Predictions of a model fitted to DFT for real and hypothetical materials (not first-principles results).

Tl3Be gate on a-ZrO2 | ML-r2SCAN meta-GGA (remark: a learned potential made the glass) | rigid work of separation 1.01 J m-2
Ca0.5Pb0.5Zr0.5Ge0.5O3/SrZr0.75Hf0.25O3 heterojunction on a (001) NaSbO3 substrate | an ML model of a dielectric-dependent hybrid + SOC (remark: this method failed a lab check) | barrier height for holes going from Ca0.5Pb0.5Zr0.5Ge0.5O3 to SrZr0.75Hf0.25O3 1.50 eV